ML-DFT-r2SCAN gives CaPt₂In (R3̄m) a D(EF) of 0.390 per eV per atom.

ML-r2SCAN+rVV10 gives Pd₄InSb₁₂ (Im3̄) a D(EF) of 0.517 per eV per atom.

ML-DFT-r2SCAN gives Mg₉In₂As (P4/mmm) a D(EF) of 0.366 per eV per atom.

ML-DFT-r2SCAN predicts that KMo₃S₃ (P6₃/m) has a D(EF) of 0.0387 per eV per atom.